Surrogate-model predictions

According to ML-HSE06, Ag at a site normally held by Ga adjacent to Ti substituting for Ga in hexagonal GaN has a binding energy (positive if they attract) (Ag_Ga(-2) + Ti_Ga(+1) → Ag_Ga–Ti_Ga(-1)) of 1.18 eV.
According to ML-HSE06, a complex of an Al_Zn substitution and Si at a S site in zinc-blende ZnS has a Fermi-level-dependent binding energy at the valence band's top of -0.6 eV.
According to estimated HSE06, the nearest-neighbour configuration of Br at a site normally held by O and Mg at a site normally held by Hf in monoclinic HfO2 has a binding energy (positive if they attract) (Br_O(+3) + Mg_Hf(0) → Br_O–Mg_Hf(+3)) of 1.85 eV.
According to ML-HSE06, Be on Al's site next to Cl on N's site in wurtzite AlN has a pair binding energy at total charge -1 of 1.17 eV.
According to ML-predicted HSE06, the nearest-neighbour configuration of C on the Ga sublattice and a single H interstitial in ZB GaAs has an energy released by the reaction C_Ga(+1) + H_i(+1) → C_Ga–H_i(+2) of 0.73 eV.
According to ML-predicted HSE06, the nearest-neighbour pair of the B_In substitutional defect and an interstitial Fe atom in InGaZnO4 (P2/m) (an ordered alloy) has an equilibrium binding energy at the conduction band's bottom of 1.01 eV.
According to surrogate HSE06, a nearest-neighbor pair of tungsten in place of one hafnium atom and a scandium atom occupying a hafnium site in HfZrO4 (Pc) (an ordered alloy) has a binding energy associated with Sc_Hf(-1) + W_Hf(-3) → Sc_Hf–W_Hf(-4) of -0.29 eV.
According to ML-estimated HSE06, interstitial Co next to interstitial Mn in 4H-SiC (P63mc) has a charge-neutral pair binding energy of 1.07 eV.
At the ML-estimated HSE06 level, the Mn_i defect next to an interstitial N atom in bixbyite Y2O3 shows a complex binding energy, Mn_i(+2) + N_i(0) → Mn_i–N_i(+2) of 1.08 eV.
According to ML-predicted HSE06, the S_Se-Si_Zn pair in zinc-blende ZnSe has a E_B (neutral) of 0.4 eV.
According to ML-HSE06, the Ag_B-Mg_B complex in c-BN has a binding energy (attraction positive) for Ag_B(-2) + Mg_B(-1) → Ag_B–Mg_B(-3) of -1.25 eV.
According to surrogate HSE06, an interstitial Ni atom adjacent to S substituting for Si in diamond cubic Si (Fd-3m) has a binding energy (positive if they attract) (S_Si(+1) + Ni_i(0) → S_Si–Ni_i(+1)) of 0.2 eV.
At the ML-HSE06 level, the Cl_As-Li_Ga pair in In0.5Ga0.5As, with In and Ga in alternate (001) planes (the real alloy is mostly random) shows a binding energy with the Fermi level at the valence band's top of 1.71 eV.
At the ML-estimated HSE06 level, the Ga-on-Al substitution immediately neighbouring In substituting for Al in α-Al2O3 shows a binding energy for all-neutral constituents of 0 eV.
At the ML-estimated HSE06 level, Sb on Ti's site next to Sr on Ti's site in anatase TiO2 (I41/amd) shows a binding energy with the Fermi level at mid-gap of 0.16 eV.
According to surrogate HSE06, a complex of a Ba atom occupying a Zr site and a C_O substitution in m-ZrO2 has a neutral complex dissociation energy of 4.71 eV.
At the ML-predicted HSE06 level, the B_Si-Y_Si complex in α-quartz SiO2 shows a binding energy at E_F = mid-gap of -0.5 eV.
At the estimated HSE06 level, interstitial C next to interstitial Cl in diamond shows a binding energy for C_i(-1) + Cl_i(0) → C_i–Cl_i(-1) of 4.84 eV.
At the estimated HSE06 level, the Y_Ge-F_i pair in diamond-cubic Ge (Fd-3m) shows a binding energy (positive if they attract) (Fermi level at the conduction band's bottom) of 0.29 eV.
According to estimated HSE06, a complex of interstitial Be and substitutional As on the Si site at nearest-neighbour separation in SiGe, ordered as zinc blende (the real alloy is random) has a binding energy (positive if they attract) (between neutral defects) of 0.16 eV.
At the ML-HSE06 level, Ga on W's site next to a vacancy of S in bulk 2H-WS2 shows a pair binding energy at total charge -3 of 0.46 eV.
At the estimated HSE06 level, the C_In substitutional defect directly beside Sn occupying one In site in ZB InP shows an energy lowering upon pairing, C_In(+1) + Sn_In(+1) → C_In–Sn_In(+2) of -0.2 eV.
According to estimated HSE06, a V_Sn vacancy beside Li replacing a Sn atom in alpha-SnO has a binding energy (attraction positive) for Li_Sn(-1) + v_Sn(-2) + 2 h⁺ → Li_Sn–v_Sn(-1) of 0.29 eV.
According to ML-predicted HSE06, a complex of Zn at a Cd site and a Mn atom at an interstitial site in zinc-blende CdTe (F-43m) has a pair binding energy (Zn_Cd(0) + Mn_i(+1) → Zn_Cd–Mn_i(+1)) of 0.2 eV.